Machine-learning estimates, not calculations

beta-Ga2O3, Be in place of one Ga atom next to a Fe_i interstitial by ML-estimated HSE06 (remark: shallow levels aren't counted) → ε(+1/0) referenced to the valence band edge 2.75 eV
HfZrO4 (space group Pc), Sr on Zr's site next to interstitial Be, an ordered alloy by estimated HSE06 (remark: shallow levels aren't counted) → thermodynamic +2/0 level above the valence band 0.9 eV
wurtzite GaN (space group P63mc), C_N-Co_i pair by ML-HSE06 (remark: shallow levels aren't counted) → position of the +2/+1 level above the VBM 0.89 eV
crystalline InGaZnO4, with Ga and Zn ordered in rows, W_Zn-N_i complex by estimated HSE06 (remark: shallow levels aren't counted) → +5/+3 charge-state transition energy above the VBM 0.31 eV
4H-SiC (space group P63mc), B occupying one Si site and the F-on-C substitution side by side by estimated HSE06 (remark: shallow levels aren't counted) → transition level above valence band (+2/+1) 1.81 eV
B4 ZnO, substitutional Y on the Zn sublattice paired with a Fe interstitial by ML-estimated HSE06 (remark: shallow levels aren't counted) → ε(+3/+2) referenced to the valence band edge 0.76 eV
cubic Y2O3, N_O-Zn_Y pair by ML-HSE06 (remark: shallow levels aren't counted) → thermodynamic charge transition level (+3/+2) from the valence band 1.5 eV
hafnon, HfSiO4, Ga on Hf's site next to Zr on Si's site by ML-HSE06 (remark: shallow levels aren't counted) → transition level above valence band (-1/-3) 6.4 eV
germanium, N_Ge substitutional defect adjacent to the W_Ge substitutional defect by estimated HSE06 (remark: shallow levels aren't counted) → +1/0 level relative to the VBM 0.59 eV
rutile SnO2 (space group P42/mnm), Si_Sn-H_i complex by ML-predicted HSE06 (remark: shallow levels aren't counted) → thermodynamic charge transition level (+2/+1) from the valence band 0.01 eV
cubic BN, nearest-neighbor pair of an extra, interstitial Co atom and substitutional Mn on the B sublattice by ML-HSE06 (remark: shallow levels aren't counted) → (-1/-2) level measured from the valence band maximum 5.59 eV
α-Al2O3, Na substituting for Al paired with Si in place of one Al atom by surrogate HSE06 (remark: shallow levels aren't counted) → ε(+2/+1) − E_V 0.34 eV